These calculated values have been blurred a little, so none is exact.

Here the VBO (InAs − In0.9375Ga0.0625P) for InAs/Ga0.0625In0.9375P, coherently strained to (001)-oriented InP is given by approximate HSE06 + SOC as about 0.61 eV.
If you need the VBO (In0.6875Al0.3125As0.6875P0.3125 − InP) for In0.6875Al0.3125As0.6875P0.3125/InP on InP(001), approximate HSE06 + SOC gives about 0.1 eV.
Going by approximate HSE06 + SOC, the VBO (Hg0.25Cd0.75Se − Zn0.5Cd0.5Se) for Hg0.25Cd0.75Se/Zn0.5Cd0.5Se on GaSb(110) should be about -0.11 eV.
Evaluating the VBO (CaZrO3 − PbZrO3) for CaZrO3/PbZrO3, coherently strained to (001)-oriented CaZrO3 with approximate dielectric-dependent hybrid + SOC gives -1.07 eV.
The value we adopt for the approximate dielectric-dependent hybrid + SOC VBO (K0.5Na0.5Ta0.75Nb0.25O3 − LaAl0.75Sc0.25O3) of K0.5Na0.5Ta0.75Nb0.25O3/LaSc0.25Al0.75O3, coherently strained to (001)-oriented K0.5Na0.5Ta0.75Nb0.25O3 is about 0.00 eV.
Next is Ga0.875Al0.125Sb/Al0.1875In0.8125As, coherently strained to (001)-oriented InAs, where approximate HSE06 + SOC puts the VBO (Al0.125Ga0.875Sb − In0.8125Al0.1875As) at 0.63 eV.
The approximate dielectric-dependent hybrid + SOC functional places the VBO (BaTi0.75Ge0.25O3 − BiGaO3) for BaGe0.25Ti0.75O3/BiGaO3, coherently strained to (001)-oriented BaTi0.75Ge0.25O3 at -1.2 eV.
Within the approximate HSE06 + SOC approximation, the VBO (Al0.875Ga0.125Sb − Al0.625Ga0.375Sb) for Ga0.125Al0.875Sb/Ga0.375Al0.625Sb, coherently strained to (001)-oriented Al0.625Ga0.375Sb takes the value about -0.1 eV.
The table lists the approximate HSE06 + SOC VBO (ZnSe − MgS0.8125Se0.1875) for ZnSe/MgSe0.1875S0.8125, coherently strained to (001)-oriented ZnSe as about 1.30 eV.
In the approximate HSE06 + SOC description of GaSb/Ga0.6875In0.3125Sb, coherently strained to (001)-oriented GaSb, the VBO (GaSb − In0.3125Ga0.6875Sb) is -0.02 eV.
System: AlSb0.25As0.75/Ge0.875Si0.125, coherently strained to (110)-oriented GaAs; functional: approximate HSE06 + SOC; VBO (AlAs0.75Sb0.25 − Si0.125Ge0.875): about -0.7 eV.
Entry for ZnSe/AlAs, coherently strained to (110)-oriented GaAs: approximate HSE06 + SOC VBO (ZnSe − AlAs) = -0.46 eV.
Question: For In0.1875Al0.3125Ga0.5As/ZnSe, coherently strained to (110)-oriented Ge, what is the VBO (In0.1875Al0.3125Ga0.5As − ZnSe) in approximate HSE06 + SOC? Answer: about 1.0 eV.
For AlP/In0.125Ga0.875As0.4375P0.5625, coherently strained to (001)-oriented AlP, the VBO (AlP − In0.125Ga0.875As0.4375P0.5625) expected from approximate HSE06 + SOC is -1.11 eV.
In the approximate dielectric-dependent hybrid + SOC description of LaIn0.5Sc0.5O3/BaSnO3, coherently strained to (001)-oriented BaSnO3, the VBO (LaSc0.5In0.5O3 − BaSnO3) is about 0.7 eV.
If approximate HSE06 + SOC is used for Al0.5625Ga0.4375P/AlAs0.125P0.875 on AlAs0.125P0.875(001), the resulting VBO (Al0.5625Ga0.4375P − AlAs0.125P0.875) is 0.29 eV.
For Ga0.6875In0.3125Sb/In0.875Al0.125As0.75Sb0.25, coherently strained to (110)-oriented GaSb, approximate HSE06 + SOC gives the VBO (In0.3125Ga0.6875Sb − In0.875Al0.125As0.75Sb0.25) as about 0.35 eV.
